Estimated by a model fitted to DFT

Calculations on Cu on Ga's site next to Zn on Ga's site in wurtzite GaN (P63mc) with surrogate HSE06 yield a binding energy E_b (positive if bound) for Cu(Ga)′′ + Zn(Ga)′ ⇌ (Cu(Ga)–Zn(Ga))′′′ of -0.92 eV.
Calculations on a nearest-neighbor In(Zr)–W(Zr) pair in monoclinic zirconium oxide with ML-estimated HSE06 yield a binding energy E_b (positive if bound) for In(Zr)′ + W(Zr)^•• ⇌ (In(Zr)–W(Zr))^• of 0.6 eV.
Calculations on a nearest-neighbor K(Hf)–N(O) pair in HZO (Pc, monoclinic) (an ordered alloy) with estimated HSE06 yield a binding energy E_b (positive if bound) for neutral defects of 3.63 eV.
With ML-predicted HSE06, we obtain for a nearest-neighbor I(O)–Na(Hf) pair in monoclinic hafnium dioxide a binding energy E_b (positive if bound) for I(O)^••• + Na(Hf)^• ⇌ (I(O)–Na(Hf))^•••• of 3.91 eV.
Calculations on a nearest-neighbor P(O)–Ga(i) pair in beta-gallia with surrogate HSE06 yield a binding energy E_b (positive if bound) for P(O)^••••• + Ga(i)^••• ⇌ (P(O)–Ga(i))^•••••••• of -2.88 eV.
Calculations on a nearest-neighbor P(O)–Si(Al) pair in alpha-aluminium oxide with estimated HSE06 yield a binding energy E_b (positive if bound) for neutral defects of 5.2 eV.
Calculations on a nearest-neighbor B(Si)–Li(i) pair in 4H-silicon carbide (P63mc, hexagonal) with ML-estimated HSE06 yield a binding energy E_b (positive if bound) for B(Si)′ + Li(i)^• ⇌ (B(Si)–Li(i))^× of 1.28 eV.
Calculations on a nearest-neighbor C(O)–V(La) pair in hexagonal lanthanum(III) oxide with surrogate HSE06 yield a binding energy E_b (positive if bound) for neutral defects of 7.46 eV.
Calculations on a nearest-neighbor As(O)–Cu(In) pair in c-indium sesquioxide with surrogate HSE06 yield a binding energy E_b (positive if bound) for As(O)^• + Cu(In)′′ ⇌ (As(O)–Cu(In))′ of 2.19 eV.
With ML-predicted HSE06, we obtain for interstitial H next to interstitial O in zinc-blende GaAs (F-43m) a binding energy E_b (positive if bound) for neutral defects of 0.46 eV.
Calculations on a nearest-neighbor P(Si)–Sn(Hf) pair in hafnium orthosilicate (I41/amd, tetragonal) with ML-HSE06 yield a binding energy E_b (positive if bound) for P(Si)′ + Sn(Hf)′′ ⇌ (P(Si)–Sn(Hf))′′′ of 0.25 eV.
With surrogate HSE06, we obtain for a nearest-neighbor O(P)–V(P) pair in indium(III) phosphide a binding energy E_b (positive if bound) for neutral defects of 1.03 eV.